Estimated by a model fitted to DFT

| crystal | method | remark | work of separation W_sep [J/m²] |
|---|---|---|---|
| TaN(10-11) [P-62m]/orthorhombic GeAsSe(001) interface | ML-estimated r²SCAN+rVV10 | this method failed a lab check: work of separation | 1.1 |
| L12 ScRh3(100)/cubic Cu3VS4(100) interface | ML-estimated r²SCAN+rVV10 | this method failed a lab check: work of separation | 2.1 |
| cubic ZnSe(100)/hexagonal WSe2(0001) interface | ML-estimated r²SCAN+rVV10 | - | 0.3 |
| cubic TaIr3(111)/tetragonal La2Pd2O5(110) interface | ML-estimated r²SCAN+rVV10 | this method failed a lab check: work of separation | 2.1 |
| AlB2-type YbSi2(11-20)/L10 MnPt(110) interface | ML-estimated r²SCAN+rVV10 | - | 2.8 |
| interface between Au(111) and rutile-structured GeO2(110) | ML-estimated r²SCAN+rVV10 | this method failed a lab check: a work of adhesion's change between two substrates | 0.6 |
| Cmce Ga(001) on Pnma GeSe(001) | ML-estimated r²SCAN+rVV10 | this method failed a lab check: work of separation | 0.6 |
| orthorhombic Au2O3(010)/rhombohedral CaPtF6(01-12) interface | ML-estimated r²SCAN+rVV10 | - | 0.9 |